Learned estimates of DFT results:

monolayer BiOBr on IrTe2; ML-r2SCAN+rVV10 with HSE06 band edges (remark: this method failed a lab check); ΦBn 0.17 eV